Estimated by a model fitted to DFT

Calculations on vacancy-assisted N on C sites (with V_C) carrying total charge -1 in SiC (space group F-43m) (3C) with ML-predicted HSE06 yield a hopping barrier for long-range diffusion of 3.92 eV.

Calculations on Ga atom at an interstitial site with charge +1 in LaAlO3 (rhombohedral) with ML-r2SCAN yield a migration enthalpy of 1.18 eV.